Machine-learning estimates, not calculations

According to ML-HSE06 hybrid DFT, the W$_{Hf}$–Cu$_{i}$ complex in m-hafnium oxide has an association energy (positive means attraction) for neutral defects of 0.96 eV.